Estimates, from a fitted model

For each compound: ML-estimated bulk modulus K [gigapascals]; ML-estimated room-temperature thermal conductivity [W/(m K)]; ML-estimated atomic volume Ω [Å³/atom]; ML-estimated Young's modulus [GPa]; ML-estimated Debye characteristic temperature [K]
Sr2Y2TaP3O15 89 1.93 13.26 120 443
Mg3Cr2Ge3O12 162 4.16 10.39 210 629
HfZrAlN 171 27.4 15.63 260 461
ZnIn2NiS5 57 2.16 21.1 60 252
Si2Sn5PtSe4S8 28.4 0.87 24.8 38 200
GdGa4 74 19.1 19.30 100 275
Lu2W5O13 190 4.40 11.78 220 394
Si0.95Ge0.05O2 43.5 4.72 12.86 90 568
EuSBr 36.6 1.71 26.6 47 196
Nb1.9Fe11.1 162 17.8 12.63 220 427
Cd(BrO3)2 25.4 1.68 15.61 38 228
Ba3FeCo2Sb2O10 104 1.86 14.14 120 345
TmMg2Ge2 64 13.4 20.9 100 325
Mn3Fe2O8 157 4.92 10.59 170 519
SiCd2 63 7.4 21.9 80 273
Be(IO3)2 24.6 1.91 14.11 46 260
AgYSe2 54 1.00 24.8 62 215
Ca2TiGeO6 178 3.78 10.70 270 661
RbAlCl4 [P21/c] 10.8 0.72 30.5 13 164
CsAs3 12.2 0.98 36.0 17 131
MgPdO3 169 10.4 10.26 220 537
NaMgZn2F7 73 2.81 11.74 90 419
hexagonal PbPSe2 [P-6m2, No. 187] 33.5 0.97 26.0 35 159
Ca13In3Re3Bi3O20 106 1.83 15.09 120 346
HgS0.13Se0.87 56 0.63 27.3 39 144
Sb6Se2O15 71 3.15 13.72 90 321
SrReH9 26.5 2.23 9.66 44 317
WTa 252 85 16.76 240 297
GeHfSSe3 37.5 1.37 23.4 55 215
Zr2Al0.2Sb0.8C 142 15.1 17.54 210 409
HTe4Au [P2/c] 28.1 1.37 26.5 37 157
cubic Hf0.92Zr0.08N1.33 [Fm-3m, No. 225] 237 4.25 11.20 340 476